1. Cu$_{3}$Ge$_{4}$Ir$_{3}$ (P$\bar{3}$m1): ML-r²SCAN bulk modulus B$_{0}$ 173 GPa
2. C$_{6}$H$_{10}$Ag$_{4}$I$_{4}$N$_{8}$O$_{2}$ (P$\bar{1}$): ML-r²SCAN+rVV10 conduction-band effective mass 3.9 m_e